AcF6La [Pmc21, No. 26] (at 300 K) was studied in ML-r2SCAN, where its isotopically pure κ_ph equals 1.92 W/(m K).
Within ML-r2SCAN, GdHoSe3 [Cmcm, No. 63] is found to have a shear modulus G of 32.9 GPa.
A tellurium substitutional on fluorine in PbCl2-type CaF2 was studied in ML-HSE06 (remark: further charges may be stable), where its charge-state transition level (−/0) referenced to the VBM equals 5.16 eV.
Antisite bismuth on the fluorine sublattice in cubic double perovskite BiF6NaRb2 was studied in ML-r2SCAN with HSE06 band edges (remark: further charges may be stable), where its charge-state transition level (−/0) referenced to the VBM equals 3.67 eV.
Within ML-PBEsol + spin-orbit coupling, Y2Th3Mg6Sc14 [Imm2] is found to have a ρ(300 K) of 149 μΩ·cm.
Within ML-r2SCAN+rVV10, In0.56Al0.44O1.5 glass (remark: a learned potential made the glass) is found to have an energy of formation of -2.40 eV atom⁻¹.
InP/In0.1875Al0.25Ga0.5625As on InP(110) was studied in ML-HSE06 + spin-orbit coupling (remark: this method failed a lab check), where its conduction band step from InP to In0.1875Al0.25Ga0.5625As equals -0.06 eV.
O6Pb2TiZr [R3m, No. 160] was studied in ML-HSE06 (remark: without LO-TO splitting), where its highest phonon wavenumber at q = 0 (without LO–TO splitting) equals 800 cm⁻¹.
monolayer PbI2 on Nb(110) was studied in ML-r2SCAN+rVV10 with HSE06 band edges (remark: this method failed a lab check), where its barrier height Φ_Bn equals 1.08 eV.
Within ML-r2SCAN with HSE06 band edges, Cu on Be's site in BeCdSn2P4 [I-4] (in the growth that favours it most) (remark: further charges may be stable) is found to have a formation energy with the Fermi level at midgap of 0.26 eV.
the (02-21) Cd3Cl8Na2 surface [R-3m, No. 166] (from the bulk band edges) was studied in ML-r2SCAN+rVV10, where its E_vac − E_VBM equals 7.87 eV.
Within ML-r2SCAN+rVV10 with HSE06 band edges, a tetragonal SnO(001)/orthorhombic InPO4(010) stack is found to have a valence band step from InPO4 to SnO of 3.48 eV.
Br8Fe7O18Sb10 [P-1, No. 2] was studied in ML-r2SCAN+U and HSE06, where its ion-clamped dielectric constant equals 4.33.
amorphous Zr59Fe31La10 oxide was studied in ML-r2SCAN with HSE06's shift (remark: a learned potential made the glass; this method failed a lab check), where its predicted band gap energy by the Tauc method equals 4.40 eV.
Within ML-r2SCAN+rVV10 with HSE06 band edges, a rhombohedral Sb2Te3(0001)/rhombohedral Bi2Se3(0001) stack is found to have a valence band step from Bi2Se3 to Sb2Te3 of 0.89 eV.
Ni4P2Tm [P42/mnm, No. 136] was studied in ML-r2SCAN, where its Drude plasma energy ħΩ_p equals 2.93 eV.